At the ML-HSE06 + SOC level, the In$_{0.1875}$Ga$_{0.8125}$As$_{0.0625}$Sb$_{0.9375}$/Al$_{0.875}$In$_{0.125}$As interface, strained to GaSb (001) (remark: this method failed a lab check) shows a conduction band offset of the second layer with respect to the first layer of 0.1 eV.

According to ML-HSE06 + SOC, the InAs/In$_{0.6875}$Al$_{0.25}$Ga$_{0.0625}$As$_{0.9375}$P$_{0.0625}$ interface, strained to GaAs (001) (remark: this method failed a lab check) has a conduction band offset of the second layer with respect to the first layer of 0.4 eV.

At the ML-HSE06 + SOC level, the Ga$_{0.375}$In$_{0.625}$P/GaAs interface, strained to InP (001) (remark: this method failed a lab check) shows a conduction band offset of the second layer with respect to the first layer of -0.2 eV.

According to ML-HSE06 + SOC, the GaSb$_{0.75}$As$_{0.25}$/InP$_{0.6875}$As$_{0.3125}$ interface, strained to GaAs (001) (remark: this method failed a lab check) has a conduction band offset of the second layer with respect to the first layer of -0.4 eV.

According to ML-HSE06 + SOC, the InAs/In$_{0.25}$Al$_{0.75}$As$_{0.75}$Sb$_{0.25}$ interface, strained to In$_{0.625}$Al$_{0.375}$As (001) (remark: this method failed a lab check) has a conduction band offset of the second layer with respect to the first layer of 1.1 eV.

At the ML-HSE06 + SOC level, In0.1875Al0.8125As0.5625Sb0.4375/Al0.0625Ga0.9375As on GaAs(001) (remark: this method failed a lab check) shows a conduction band offset of the second layer with respect to the first layer of 0.0 eV.

According to ML-HSE06 + SOC, the Zn$_{0.625}$Hg$_{0.375}$Te/CdTe interface, strained to GaSb (110) (remark: this method failed a lab check) has a conduction band offset of the second layer with respect to the first layer of 0.2 eV.

At the ML-HSE06 + SOC level, In0.0625Al0.5Ga0.4375As/Hg0.1875Zn0.8125S on Ge(110) (remark: this method failed a lab check) shows a conduction band offset of the second layer with respect to the first layer of -0.7 eV.